Source of all values: a machine-learned model estimating the named method's output, not calculations or measurements. Some random noise has been added.

In the estimated r2SCAN+rVV10 description of the Os(0001)-on-C-terminated WC(0001) interface carrying 9.1 P atoms per square nanometre (remark: this method has passed no lab check, and failed one on pairs that react), the relaxed work of separation is 2.53 J/m².
According to estimated DFT-r2SCAN, the work of adhesion (energy per area to part the interface into relaxed surfaces, leaving the impurity where the energy is lower) for Cr(110)/Ta₂C(0001) with 7.6 H atoms per square nanometre between film and substrate (remark: not checked against measurements) equals about 4.5 J/m².
In the case of substitutional N on the Si site in the interfacial region of In (body-centred tetragonal)/Si(111) (remark: an idealized interface), the segregation energy per atom (most stable interface position minus a position inside the semiconductor) from estimated DFT-r2SCAN is -1.7 eV.
With exchange and correlation described by estimated DFT-HSE06, the interstitial-to-cluster binding energy for the complex formed when Ta at an interstitial site joins a monovacancy with two In substituted in its first shell in diamond-cubic Ge (Fd-3m) (remark: all defects neutral) is about 2.1 eV.
We consider the Bi_O-H_O associate in hexagonal La2O3, for which the estimated DFT-HSE06 binding energy of the complex (> 0 is attractive) for neutral defects is 0.69 eV.
If estimated DFT-HSE06 is used for germanium containing an interstitial Cr atom attached to a complex of one vacancy and three Al on adjoining lattice sites, the resulting interstitial detachment energy (cost of moving the added interstitial far from the cluster, all species neutral) is about 2.8 eV.
The value we adopt for the estimated DFT-HSE06 binding energy (positive if they attract) (between neutral defects) of the Y–Ga complex (Y_Ge–Ga_Si) in zinc-blende SiGe (ordered alloy) is about 0.9 eV.
The predicted sequential binding energy (energy with which the preformed neutral cluster holds one further neutral interstitial) for the complex formed when Al at an interstitial site joins a monovacancy with two In substituted in its first shell in α-germanium, using estimated DFT-HSE06, is about 3.36 eV.
The interfacial work of separation (both surfaces relaxed, impurity retained by the one that binds it more strongly) that estimated r2SCAN+rVV10 assigns to the Pd(001)/TiN(001) junction incorporating B at a coverage of 0.44 ML (remark: this method has passed no lab check, and failed one on pairs that react) is 2.3 J/m².
The table lists the estimated DFT-HSE06 pair binding energy for neutral defects (positive = bound) for interstitial Co next to interstitial Ta in diamond cubic Si (Fd-3m) as about 1.2 eV.
